Estimates from a network trained on simulations for possibly hypothetical materials (not first-principles results).

When Zr3O2N2I2 (#164) is calculated with ML-HSE06, the ΔEf is -2.16 eV atom⁻¹. When the Te impurity in Ru at T = 450 K is calculated with ML-r2SCAN, the free energy change per solute atom on segregation from the bulk to grain boundaries is -1.04 eV. We ran ML-r²SCAN with HSE06's shift on amorphous Cu70Ba18Ni12 oxide (remark: a learned potential made the glass; this method failed a lab check) and found that its predicted Eg (Tauc) is 3.30 eV. We ran ML-r²SCAN+rVV10 on C12H16N2O4 (#2) and found that its shear elastic modulus is 6.9 GPa. When interstitial H in Sr2BiV3O11 (P-1) is calculated with ML-r²SCAN with HSE06 band edges (remark: further charges may be stable), the charge-state transition level (+/0) referenced to the VBM is 2.71 eV. When the (10-10) face of BeGaB3O7 (#186) (from the bulk band edges) is calculated with ML-HSE06, the VBM depth below vacuum is 9.14 eV. When Te vacancy in Ca2ZrZnCu3Te4Se3 (P-1) (in the growth that favours it most) is calculated with ML-r²SCAN+rVV10 with HSE06 band edges (remark: further charges may be stable), the formation energy ΔEf with the Fermi level at the center of the bandgap is 2.31 eV. We ran ML-r²SCAN+rVV10 on C10H18P2Tl (#15) and found that its hole mass is 3.3 mₑ. We ran ML-r²SCAN+rVV10 on the (101) face of Sc5SiSe5 (#12) and found that its workfunction is 3.93 eV. When a-Sb0.27B0.44Se0.29 is calculated with ML-r²SCAN+rVV10 (remark: a learned potential made the glass), the volumetric mass density is 4.73 g/cm3. When amorphous yttrium boron oxynitride (B/(Y+B) = 0.44, N/(N+O) = 0.2) is calculated with ML-r2SCAN (remark: a learned potential made the glass), the εs is 13.8. When the potassium self-interstitial (K(i)) in KDyS2 (#166) is calculated with ML-HSE06 (remark: further charges may be stable; 4f levels left out), the charge-state transition level (+/0) referenced to the VBM is 3.20 eV.